Surrogate-model predictions

compound & symmetry & system & method & result \\
\hline
4H-SiC & P63mc & vacancy of Si next to interstitial Cr & ML-estimated HSE & E_b (neutral pair from neutral constituents, isolated defects minus complex) 5.35 eV \\
wurtzite GaN & - & complex formed by a Cd-on-Ga substitution and a Zn-on-Ga substitution (Cd_Ga–Zn_Ga) & ML-predicted HSE & E_b (neutral pair from neutral constituents, isolated defects minus complex) 0.36 eV \\
c-Si & - & complex formed by Mg on a lattice site and a native Si interstitial (Mg_Si–Si_i) & ML-predicted HSE & E_b (Mg_Si^-2 + Si_i^+2 → (Mg_Si-Si_i)^0, isolated defects minus complex) 3.37 eV \\
ZB GaAs & - & complex formed by a Re-on-Ga substitution and a Se-on-As substitution (Re_Ga–Se_As) & ML-HSE & E_b (neutral pair from neutral constituents, isolated defects minus complex) 0.75 eV \\